Estimates, from a fitted model

Columns: ML-estimated relative permittivity; ML-estimated formation enthalpy [eV per atom]; ML-estimated mean atomic volume [Å^3]; ML-estimated E_g [eV]
LiCaVO4 | 9.1, -2.82, 12.78, 3.58
BaAl2P2O7 | 6.3, -3.08, 15.53, 6.45
Ba3SbBO3 | 13.2, -2.50, 23.9, 2.12
K4TaLu3O9 | 13.5, -3.04, 15.84, 4.80
Sn0.9667Si0.0299Te | 168, -0.29, 31.6, 0.25
In2WCl12 | 6.3, -1.10, 27.5, 3.01
Rb4Mn3F10 | 7.4, -3.04, 16.06, 6.98
SbF5 | 4.89, -2.26, 15.06, 6.38
Y0.05Sc0.95F3 | 6.8, -4.25, 16.34, 9.12
Be0.08Cu0.92O | 9.7, -0.93, 10.76, 1.70
Sr2LaTaO6 | 29.4, -3.43, 14.90, 4.58
SnCl4 | 4.53, -1.07, 31.7, 4.64
Hf3O10Si2 | 11.9, -3.62, 10.99, 7.13
Ba2Sb4Pb3O15 [P-3m1] | 28.7, -1.87, 14.90, 3.00
Dy1.57La0.43Zr2O7 | 31.2, -3.85, 13.41, 4.89
TaTiGaO6 | 35.8, -2.88, 10.78, 3.48
CaNiB2O5 | 8.6, -2.58, 9.94, 4.23
CaGa4S7 | 11.4, -1.20, 21.9, 3.50
CsZrNbO6 | 20.9, -2.91, 16.70, 3.76
Ca4NdB3TeO9 | 10.6, -3.05, 15.03, 4.11
CoSMoO6 | 8.6, -1.58, 13.08, 2.82
Pr3ErSc3BO12 | 20.9, -3.75, 12.87, 5.26
Li2Te2O7 | 12.3, -1.52, 10.78, 3.85
La2MgMnO6 | 22.7, -3.19, 11.71, 2.30
EuTa0.7Nb0.3O4 | 19.6, -3.41, 12.61, 4.25
Ca4La3AlO10 | 24.3, -3.52, 14.41, 5.52
BaTi2PbO6 | 327, -2.99, 12.72, 3.37
Ba8Nd3TiNb3O22 | 40.5, -3.34, 15.85, 3.74
As2Se0.04S2.96 | 10.4, -0.18, 23.8, 2.45
Cs2Al2P2O9 | 6.0, -2.95, 16.65, 7.09
Ca3Fe2P2H4CO14 | 9.0, -2.26, 10.77, 3.35
Rb2CdGeO4 | 8.4, -1.84, 17.73, 3.73